Q: What does ML-r²SCAN give for the (10-1) surface of Ti7Cr6 (C2/m)?
A: The E_surf is 2.0 J m⁻².

Task: estimate the ML-DFT-LDA result for the (001) surface plane of titanium zinc germanide Ti4ZnGe7 (I-4m2, #119).
Answer: E_surf 1.5 J m⁻²